Ti$_{2}$Mo$_{3}$Al$_{5}$ intermetallic [I-4] | ML-DFT (r2SCAN) | E$_{form}$ -0.29 eV atom⁻¹
MgSc8Ga2 [C2/m] | ML-DFT (r2SCAN) | E$_{form}$ -0.21 eV atom⁻¹
nickel copper boride Ni$_{6}$Cu$_{2}$B [Fm-3m] | ML-DFT (r2SCAN) | E$_{form}$ -0.03 eV atom⁻¹
zinc beryllium selenide ZnBeSe$_{2}$ [P-4m2] | ML-DFT (r2SCAN) | E$_{form}$ -0.87 eV atom⁻¹
ScMo$_{3}$Ni$_{4}$ intermetallic [R-3m] | ML-DFT (r2SCAN) | E$_{form}$ -0.05 eV atom⁻¹
C15H7N3Se2 [P21/m] | ML-r²SCAN+rVV10 | E$_{form}$ 0.17 eV atom⁻¹
Ta$_{6}$BN$_{2}$ [P-31m] | ML-DFT (r2SCAN) | E$_{form}$ -0.85 eV atom⁻¹
CuCd2GaS4 [Pmn21] | ML-r²SCAN+rVV10 | E$_{form}$ -0.73 eV atom⁻¹
rubidium chromium uranium oxide Rb$_{2}$Cr$_{2}$UO$_{10}$ [P-1] | ML-DFT (r2SCAN) | E$_{form}$ -2.40 eV atom⁻¹
AsSi$_{2}$O$_{6}$ [Pbca] | ML-r²SCAN+U | E$_{form}$ -2.42 eV atom⁻¹
CdAl$_{3}$As$_{3}$Se [R3] | ML-DFT (r2SCAN) | E$_{form}$ -0.61 eV atom⁻¹
Na$_{2}$Th$_{6}$In$_{2}$B$_{4}$N$_{9}$ [C222] | ML-r²SCAN+rVV10 | E$_{form}$ -1.40 eV atom⁻¹